Estimated by a model fitted to DFT

Within ML-DFT-HSE06, an iodine–arsenic defect pair (I(O)–As(O)) in monoclinic hafnium(IV) oxide (space group #14) (remark: shallow levels aren't counted) is found to have an E(2+/0) - E_VBM of 2.51 eV.